Machine-learning estimates, not calculations

Compound, Symmetry, System, Theory, Remark, Result
corundum (alumina), -, Ga_Al-Li_Al pair, ML-estimated DFT-HSE06, shallow levels aren't counted, transition level above valence band (-1/-2) 1.5 eV
zinc-blende boron arsenide, "F-43m, No. 216", "migration of the La_B–V_B pair, 1- charge state", surrogate DFT-HSE06, -, migration barrier 3.96 eV
4H-silicon carbide, -, Zn_Si-V_Si pair, ML-DFT-HSE06, -, binding energy (positive if they attract) (Fermi level at mid-gap) -0.24 eV
2H-MoS2, P63/mmc, Nb on Mo's site next to Zr on Mo's site, estimated DFT-HSE06, shallow levels aren't counted, transition level above valence band (-1/-2) 0.2 eV
baddeleyite (zirconia), -, C_Zr-Cu_i pair, ML-predicted DFT-HSE06, -, binding energy (positive if they attract) (Fermi level at mid-gap) 1.5 eV
wurtzite AlN, P63mc, P on N's site next to Ti on Al's site, surrogate DFT-HSE06, shallow levels aren't counted, transition level above valence band (+2/+1) 0.22 eV
rhombohedral lithium tantalate, "R3c, No. 161", "migration of the lanthanum interstitial, 3+ charge state", estimated DFT-HSE06, -, migration barrier 3.05 eV
β-Si3N4, P63/m, C on Si's site next to C on Si's site, ML-DFT-HSE06, shallow levels aren't counted, transition level above valence band (+2/+1) 0.05 eV
AlAs (aluminum arsenide), -, "migration of the oxygen interstitial, neutral charge state", ML-predicted DFT-HSE06, -, migration barrier 2.34 eV
ordered zinc-blende SiGe, "F-43m, No. 216", "migration of the vanadium interstitial, 3+ charge state", estimated DFT-r2SCAN, -, migration barrier 1.27 eV
cubic indium oxide, -, Cd_In-Hf_In pair, ML-predicted DFT-HSE06, shallow levels aren't counted, transition level above valence band (+1/0) 0.41 eV
α-quartz germanium dioxide, -, S_O-N_i pair, surrogate DFT-HSE06, shallow levels aren't counted, transition level above valence band (-1/-2) 5.22 eV
GaN (gallium nitride), -, Si_N-V_Ga pair, ML-predicted DFT-HSE06, -, binding energy (positive if they attract) (Si_N(+3) + v_Ga(+1) → Si_N–v_Ga(+4)) 7.74 eV
Si (silicon), -, Ag_Si-C_Si pair, surrogate DFT-HSE06, -, binding energy (positive if they attract) (Ag_Si(+1) + C_Si(0) → Ag_Si–C_Si(+1)) 0.72 eV
alpha-quartz SiO2, P3221, Al on Si's site next to I on O's site, ML-DFT-HSE06, -, binding energy (positive if they attract) (Al_Si(+1) + I_O(+2) → Al_Si–I_O(+3)) 3.23 eV
monoclinic gallium oxide, -, Mn_Ga-Zn_Ga pair, surrogate DFT-HSE06, -, binding energy (positive if they attract) (Fermi level at mid-gap) 0.18 eV
bulk 2H-tungsten diselenide, "P63/mmc, No. 194", "migration of the scandium interstitial, 3+ charge state", ML-estimated DFT-r2SCAN, -, migration barrier 1.41 eV
C, Fd-3m, interstitial Be next to interstitial Li, ML-estimated DFT-HSE06, -, binding energy (positive if they attract) (Be_i(0) + Li_i(0) → Be_i–Li_i(0)) 1.83 eV
GaSb (gallium antimonide), -, "migration of the Sc_Ga–V_Ga pair, 3+ charge state", surrogate DFT-HSE06, -, migration barrier 1.78 eV
rhombohedral perovskite lanthanum aluminate, -, Sc_La-V_O pair, ML-predicted DFT-HSE06, -, binding energy (positive if they attract) (Sc_La(0) + v_O(+2) → Sc_La–v_O(+2)) 0.38 eV
monoclinic HfO2, P21/c, Sr on Hf's site next to interstitial Fe, ML-estimated DFT-HSE06, shallow levels aren't counted, transition level above valence band (+3/+2) 0.18 eV
A-lanthanum oxide, -, I_O-Si_La pair, surrogate DFT-HSE06, -, binding energy (positive if they attract) (I_O(+3) + Si_La(+1) → I_O–Si_La(+4)) 1.12 eV
HfZrO4 (HZO), "Pc, No. 7", "Li_i-Li_i pair, long-range-ordered alloy", ML-DFT-HSE06, -, binding energy (positive if they attract) (Li_i(-1) + Li_i(+1) → Li_i–Li_i(0)) 0.52 eV
ZnO, P63mc, "Te migration by the vacancy mechanism, wurtzite, on O's site, paired with a vacancy of O, charge +1", ML-estimated DFT-r2SCAN, -, migration barrier 2.45 eV